ML-HSE06 predicts that the CoC2(110) surface (I4/mmm) (from the bulk band edges) has an ionisation energy of 5.75 eV. ML-r2SCAN+rVV10 predicts that the (110) facet of strontium hydride (SrH2) (Fm-3m) (from the bulk band edges) has an ionisation energy of 4.10 eV. ML-r2SCAN+rVV10 predicts that the MgCd4S5(11-20) surface (R3m) (from the bulk band edges) has an ionisation energy of 6.30 eV. ML-HSE06 gives the (110) surface of TaCrO4 (C2/m) (from the bulk band edges) an ionisation energy of 7.10 eV.